Approximate values: calculated results with some random noise added.

At the approximate HSE06 hybrid DFT level, the binding energy (positive if they attract) (between neutral defects) for a Ga substitutional next to interstitial Co in c-elemental silicon is about 1.51 eV.
If you need the binding energy (positive if they attract) (between neutral defects) for a Hf-on-Al substitution next to interstitial H in wurtzite aluminium nitride (P63mc, hexagonal), approximate HSE06 hybrid DFT gives 4.0 eV.
Modelling Mg on Ga's site next to Se on As's site in zinc-blende GaAs (F-43m) with approximate HSE06 hybrid DFT, one finds that the binding energy (positive if they attract) (between neutral defects) is about 1.63 eV.
Based on approximate HSE06 hybrid DFT, the binding energy (positive if they attract) (between neutral defects) for an Al-on-Zr substitution next to a Sr-on-Hf substitution in hafnium zirconate (HfZrO4) (Pc, monoclinic, compositionally ordered alloy) (remark: the host may rearrange around Al_Zr–Sr_Hf(0)) is estimated at 1.59 eV.
[approximate HSE06 hybrid DFT] The binding energy (positive if they attract) (between neutral defects) for a C-on-Ga substitution next to a P-on-N substitution in wurtzite gallium mononitride (P63mc, hexagonal) (remark: C_Ga–P_N(+1) can rearrange into a lower defect; C_Ga–P_N can rearrange into a lower defect) is 2.08 eV.
Density functional theory with approximate HSE06 hybrid DFT puts the binding energy (positive if they attract) (between neutral defects) for a F-on-O substitution next to interstitial H in B4 zinc monoxide at about 0.2 eV.
When a Be-on-Ga substitution next to a S-on-As substitution in zincblende gallium monoarsenide is treated with approximate HSE06 hybrid DFT, the binding energy (positive if they attract) (between neutral defects) is about 2.02 eV.
In the approximate HSE06 hybrid DFT description of Be on In's site next to Zn on In's site in zinc-blende InP (F-43m) (remark: the host may rearrange around Be_In–Zn_In(0)), the binding energy (positive if they attract) (between neutral defects) is 0.34 eV.
Applied to a F-on-N substitution next to a Li-on-Ga substitution in hexagonal gallium mononitride, approximate HSE06 hybrid DFT gives the binding energy (positive if they attract) (between neutral defects) as 6.39 eV.
For a B substitutional next to a Si self-interstitial in diamond cubic elemental silicon, approximate HSE06 hybrid DFT gives the binding energy (positive if they attract) (between neutral defects) as about 1.54 eV.
Approximate HSE06 hybrid DFT puts the binding energy (positive if they attract) (between neutral defects) for a vacancy on the N sublattice next to interstitial H in β-trisilicon tetranitride (remark: the host may rearrange around v_N–H_i(0)) at about 3.91 eV.
Density functional theory with approximate HSE06 hybrid DFT puts the binding energy (positive if they attract) (between neutral defects) for an Al-on-Zr substitution next to an Y-on-Hf substitution in hafnium zirconate (HfZrO4) (Pc, monoclinic, compositionally ordered alloy) at about 1.15 eV.
Density functional theory with approximate HSE06 hybrid DFT puts the binding energy (positive if they attract) (between neutral defects) for interstitial F next to interstitial H in baddeleyite (zirconium(IV) oxide) (remark: F_i–H_i can rearrange into a lower defect; the host may rearrange around F_i(0); F_i can rearrange into a lower defect) at about 4.61 eV.
We report the approximate HSE06 hybrid DFT binding energy (positive if they attract) (between neutral defects) for a P substitutional next to interstitial O in diamond-cubic germanium (Fd-3m, cubic) as 0.4 eV.
